Estimated by a model fitted to DFT

Q: What does estimated HSE06 give for Cr_int carrying total charge +3 in 4H-SiC?
A: The migration barrier is 3.05 eV.

Task: estimate the estimated r2SCAN result for migration of interstitial tungsten in SrTiO3 (I4/mcm) (tetragonal, charge +4).
Answer: migration barrier 2.38 eV

Q: What does surrogate r2SCAN give for Pt(i) in the +2 charge state in AlN (wurtzite)?
A: The migration barrier is 1.79 eV.

Q: What does ML-HSE06 give for Ge(Zn) diffusing via V(Zn), q = -2 in ZnTe (zinc-blende)?
A: The migration energy is 1.68 eV.

Task: estimate the ML-predicted HSE06 result for the -4 state of substitutional Fe on the Hf sublattice diffusing with a Hf vacancy in HfO2 (Pca21) (polar orthorhombic).
Answer: activation energy for migration 2.49 eV

Task: estimate the ML-r2SCAN result for mobile interstitial Ni with charge +1 in hexagonal La2O3.
Answer: migration barrier 0.67 eV

Q: What does surrogate r2SCAN give for Ni_Ga with a neighbouring V_Ga in charge state -2 in GaAs (zinc-blende)?
A: The migration barrier is 2.09 eV.

Q: What does ML-estimated r2SCAN give for the +2 state of interstitial Hf in ZrO2 (tetragonal)?
A: The long-range migration barrier is 2.39 eV.